Rough figures, taken from calculations and perturbed at random

approximate HSE06 run on rhombohedral perovskite LaAlO3, complex of N at an O site and a H_i interstitial (remark: the host may rearrange around N_O–H_i(+2)) finished: reaction energy gain for N_O(+1) + H_i(+1) → N_O–H_i(+2) = 0.86 eV
approximate HSE06 run on monoclinic HfO2, F on the O site next to Sc replacing a Hf atom finished: position of the +1/0 level above the VBM = 0.35 eV
approximate HSE06 run on 4H-SiC, complex of a single P atom replacing Si and S occupying one C site at nearest-neighbour separation finished: position of the +2/+1 level above the VBM = 1.14 eV
approximate HSE06 run on hexagonal La2O3, nearest-neighbor pair of a hydrogen atom at an interstitial site and a vacant oxygen site (remark: the atom fills the vacancy) finished: transition level below conduction band (+1/-2) = 0.12 eV
approximate HSE06 run on zinc-blende GaP, S-on-P substitution immediately neighbouring one H atom in an interstitial position finished: binding energy associated with S_P(+1) + H_i(+1) → S_P–H_i(+2) = -0.24 eV
approximate HSE06 run on wurtzite GaN, F on N's site next to a vacancy of Ga finished: 0/-1 charge-state transition energy above the VBM = 1.57 eV
approximate HSE06 run on Al2O3 (C2/m), migration of interstitial tin, θ-phase, charge 0 finished: migration barrier (along [0 1 0]) = 0.66 eV
approximate HSE06 run on zinc-blende InP, complex of a C_P substitution and P in place of one In atom finished: binding energy in the neutral charge state = 1.89 eV
approximate HSE06 run on rock-salt MgO, F occupying one O site in the first coordination shell of Al at a site normally held by Mg finished: +2/0 thermodynamic level (from VBM) = 5.55 eV
approximate HSE06 run on wurtzite ZnO (P63mc), 1NN complex of an empty Zn lattice site with F on the O sublattice finished: transition level for 0/-1 relative to the VBM = 1.02 eV
approximate HSE06 run on bulk 2H-MoS2, 1NN complex of substitutional F on the S site with a single W atom replacing Mo finished: ε(0/-1) − E_V = 1.59 eV
approximate HSE06 run on 2H-WSe2 (P63/mmc), vacancy left by a missing W atom as a nearest neighbour of Mo at a site normally held by W finished: association energy for Mo_W(0) + v_W(-3) → Mo_W–v_W(-3) = -0.04 eV
approximate HSE06 run on zinc-blende GaAs (F-43m), Ga vacancy (remark: v_Ga can rearrange into a lower defect) finished: transition level above valence band (0/-1) = -0.03 eV
approximate HSE06 run on HfZrO4 (Pc), Al occupying one Hf site and W substituting for Hf side by side, an ordered alloy (remark: the host may rearrange around Al_Hf(+1)) finished: binding energy for E_F pinned at the host's own trapped hole's level = 0.04 eV
approximate HSE06 run on diamond cubic Si (Fd-3m), C replacing a Si atom next to an extra, interstitial N atom finished: binding energy of the 0 complex = 0.97 eV
approximate HSE06 run on wurtzite AlN, aluminum vacancy beside scandium replacing an aluminum atom (remark: Sc_Al–v_Al can rearrange into a lower defect; v_Al can rearrange into a lower defect) finished: binding energy (positive if they attract) (Sc_Al(0) + v_Al(-1) → Sc_Al–v_Al(-1)) = 0.11 eV
approximate HSE06 run on BN (F-43m), interstitial hydrogen beside magnesium at a boron site finished: E(+1/0) − E_VBM = 0.36 eV
approximate HSE06 run on wurtzite BeO, vacancy of O next to a vacancy of O finished: charge-neutral pair binding energy = 0.13 eV
approximate r2SCAN run on fcc Au, B atom at an interstitial site finished: hopping barrier for long-range diffusion (in all three dimensions) = 1.1 eV
approximate HSE06 run on bixbyite In2O3 (Ia-3), Mo_In substitution beside Al replacing an In atom finished: binding energy with the Fermi level at mid-gap = 0.3 eV
approximate HSE06 run on monoclinic ZrO2, germanium atom occupying a zirconium site next to a missing zirconium atom (remark: the host may rearrange around Ge_Zr–v_Zr(0); the host may rearrange around v_Zr(0); v_Zr can rearrange into a lower defect) finished: binding energy (positive if they attract) (between neutral defects) = 0.25 eV
approximate r2SCAN run on SnO (P4/nmm), migration of interstitial carbon, tetragonal, charge -2 (remark: In r2SCAN a form with the displaced host atom further from the guest, or the host further rearranged, lies up to 0.8 eV below the lowest compact form) finished: migration barrier (within the (0 0 1) plane) = 1.21 eV
approximate HSE06 run on HfSiO4 (I41/amd), first-neighbour pair formed by Si at a site normally held by Hf and the La_Hf substitutional defect finished: complex binding energy, La_Hf(-1) + Si_Hf(0) → La_Hf–Si_Hf(-1) = 0.7 eV
approximate HSE06 run on beta-Si3N4 (P63/m), Al on the Si site paired with an Al_Si substitution finished: binding energy (positive if they attract) (between neutral defects) = 0.76 eV